Estimates, from a fitted model

# ML-estimated compression modulus [GPa]; ML-estimated melting point [K]; ML-estimated linear thermal expansion coefficient [10⁻⁶/K]; ML-estimated formation enthalpy [eV/atom]
Al2.9285Ni2.0495Fe0.0209Zn0.0011 140 1602 11.3 -0.58
MnAgIrS3 78 1257 7.1 -0.54
H2Cu2OIF 25 658 20.0 -0.91
N6.4O0.6H5 11 286 34.3 0.06
Ba0.42Ni4Sb6.8Sn5.2 90 1033 13.3 -0.26
Ta3S4 110 1864 9.6 -1.13
LaPt3Au4 150 1655 11.4 -0.42
BaMn2AlP3 52 1587 13.4 -0.89
Ni4AgBBr4 34 872 21.3 -0.45
MgTe7Sb4 37 855 17.9 -0.27
C2S13 10 360 28.4 0.12
Ga2Hg0.96Be0.04Se4 42 1177 9.2 -0.61
NaSmO2 90 2156 14.6 -3.03
InP0.17Sb0.83 (F-43m) 51 857 5.2 -0.17
Rh2NC 200 1229 9.4 0.12
GaH3 9 233 27.1 0.17